(1̄11) triclinic Sc₂Bi₆Se₉ surface (P1) / ML-DFT (r2SCAN) / surface energy γ 0.22 J/m²
Zn2BeO3 (Imm2), F on O's site, in the growth that favours it most / ML-r2SCAN with HSE06 band edges (remark: further charges may be stable) / formation energy ΔEf with the Fermi level at the center of the bandgap -0.39 eV
SrPtP (P213), (110) surface / an ML model of the study of adsorption in HSE06+D4 (starting from r2SCAN's structures) / E_ads of OH (HSE06+D4) -1.46 eV
ScPt₃/GaSb(001) stack / ML-r2SCAN with HSE06 band edges (remark: this method failed a lab check) / barrier height ΦBn 0.39 eV
monoclinic LiZn₂TaN₃F (P2₁/c) / ML-DFT (r2SCAN) / high-frequency relative permittivity 5.38
tetragonal Ga₄Sb₃P (I4̄2m) / ML-DFT (r2SCAN) / modulus of rigidity 39.4 GPa
Ta₂Se₃(101̄) (P2₁/m)/InSe(0001) (P6̄m2) stack / ML-r2SCAN+rVV10 with HSE06 band edges (remark: this method failed a lab check) / barrier height ΦBn 0.04 eV
monoclinic Ga₂Te₅ (C2/m), point defect As(Te) / ML-r2SCAN+rVV10 with HSE06 band edges (remark: further charges may be stable) / ε(0/-) − Ev 0.09 eV
(111̄) monoclinic Tl₂Cu₂Ti₃Se₈ surface (C2/m), from the bulk band edges / ML-r2SCAN+rVV10 / ionization potential (IP) 4.88 eV
(101̄2) trigonal LaSc(AsO₄)₂ surface (P3̄m1), from the bulk band edges / ML-hybrid DFT (HSE06) / ionization potential (IP) 8.52 eV
AuCu on Ga2AsSb(110) / ML-DFT (r2SCAN) / interfacial energy 0.55 J/m²
Pt(001)–Ta₃N₅(011) (pseudobrookite structure) interface / ML-r2SCAN+rVV10 (remark: this method failed a lab check) / work of separation 2.09 J/m²
(110) monoclinic Pb₃In₄P₂ surface (C2/m) / ML-r2SCAN+rVV10 / workfunction 4.00 eV
Hf6B (P-3m1), (01-12) surface / ML-DFT (r2SCAN) / surface energy γ 1.99 J/m²
Pt₃Si/ZnS(110) stack / ML-r2SCAN with HSE06 band edges (remark: this method failed a lab check) / barrier height ΦBn 1.65 eV
WPt5Si (I4/mmm), (116) surface / ML-DFT (r2SCAN) / workfunction 5.28 eV